# Surrogate-model predictions for known or invented materials (not simulated directly)

ML-r2SCAN+rVV10 with HSE06 band edges run on zirconium nitride (100)–monolayer h-BN interface (remark: this method failed a lab check) finished: electron injection barrier = 0.7 eV
ML-DFT-r2SCAN run on non-crystalline Al0.61Zr0.16Ca0.15Si0.08OxNy (N/(N+O) = 0.4) (remark: a learned potential made the glass) finished: dielectric constant κ (static) = 12
ML-DFT-HSE06 run on tetragonal CrS3(100) surface [P4/ncc, No. 130], from the bulk band edges finished: ionization potential = 5.7 eV
ML-r2SCAN+rVV10 run on monolayer ZrS2 on NbC(100) finished: unrelaxed separation energy per unit area = 1.1 J m-2
ML-DFT-r2SCAN run on monoclinic Li3DyNiTeP7 [C2/c, No. 15] finished: effective mass of electrons = 0.6 m_0
ML-r2SCAN with HSE06 band edges run on BaWO4 [I41/a], Cl on O's site (remark: further charges may be stable) finished: acceptor ionization energy (0/-) = 5.3 eV
ML-r2SCAN with hybrid band edges run on amorphous Al0.9Zn0.1O1.45 gate dielectric on monolayer molybdenum diselenide (remark: a learned potential made the glass; this method failed a lab check) finished: Ec(Al0.9Zn0.1O1.45) - Ec(MoSe2) = 1.5 eV
ML-DFT-r2SCAN run on tetragonal Th2Pd2In [P4/mbm, No. 127] finished: K0 = 105 GPa
ML-DFT-r2SCAN run on Be3Nb/amorphous hafnium silicate stack (remark: a learned potential made the glass; this method failed a lab check) finished: effective work function of the metal on the dielectric = 4.0 eV
ML-r2SCAN+rVV10 with HSE06 band edges run on AlInN2(110) [Pmc21] [wurtzite (10-10)]/LiC(011) [Immm] heterojunction finished: Ev(AlInN2) - Ev(LiC) = 1.7 eV
ML-DFT-r2SCAN run on rhombohedral Al3Ge3Te2Se4(10-17) surface [R-3m, No. 166] finished: E_vac − EF = 4.8 eV
ML-r2SCAN with HSE06 band edges run on vanadium aluminum carbide deposited on SiGe(100) (remark: this method failed a lab check) finished: electron injection barrier = 0.6 eV
ML-HSE06 + spin-orbit coupling run on Mg0.5625Hg0.4375S/Al0.875Ga0.125As0.625P0.375 interface, coherently strained to (001)-oriented GaAs (remark: this method failed a lab check) finished: Ec(Al0.875Ga0.125As0.625P0.375) - Ec(Hg0.4375Mg0.5625S) = 0.7 eV
ML-DFT-HSE06 run on triclinic Si7H9BrO2S [P1, No. 1] finished: predicted electronic band gap = 4.0 eV
ML-DFT-HSE06 run on antifluorite Be2C, point defect Al(C) (remark: further charges may be stable) finished: (+/0) charge transition level above the VBM = 1.0 eV
ML-DFT-HSE06 run on rhombohedral Li(ScF4)2 [R3, No. 146] finished: electronic part of the relative permittivity (εel) = 2.5
ML-DFT-r2SCAN run on Cs2N2Cl [C2/m], (110) surface finished: r²SCAN ΔE_ads(H) = 0.0 eV
ML-r2SCAN with HSE06 band edges run on monoclinic Al24SnGe4TcO48 [C2, No. 5], point defect Al(i) (remark: further charges may be stable) finished: (+/0) charge transition level above the VBM = 3.0 eV
ML-DFT-r2SCAN run on tetragonal MoNi4Pt3(001) surface [I4/mmm, No. 139] finished: E_vac − EF = 5.0 eV
ML-DFT-r2SCAN run on F-doped Ta at 550 K finished: GB segregation free energy = -1.4 eV
ML-DFT-r2SCAN run on ReTi/amorphous hafnium oxide stack (remark: a learned potential made the glass) finished: unrelaxed interfacial separation energy per unit area = 3.7 J m-2
ML-DFT-r2SCAN run on largely disordered Zn3Ir/amorphous silica stack (remark: a learned potential made the glass) finished: unrelaxed interfacial separation energy per unit area = 0.6 J m-2
ML-DFT-r2SCAN run on orthorhombic PtAu2ZrO5 [Pmn21, No. 31], neutral point defect V(Zr), μ_Zr at the Zr-rich limit finished: defect formation energy = 11.3 eV
ML-DFT-r2SCAN run on monoclinic K3Ca(SbO4)2 [C2/m, No. 12] finished: effective mass (holes) = 5 m_0